Machine-learning estimates, not calculations

crystal, method, remark, work of interfacial separation [J/m²]
Ta5Si3(101)/ZrS3(001), ML-estimated r²SCAN+rVV10, this method failed a lab check: work of separation, 2.9
RuAl(110)/V2C(110), ML-estimated r²SCAN+rVV10, -, 4.8
Fm-3m Co2FeAl(100) on Fm-3m Yb(100), ML-estimated r²SCAN+rVV10, -, 2.4
WS2(0001)/YOF(01-12), ML-estimated r²SCAN+rVV10, -, 0.3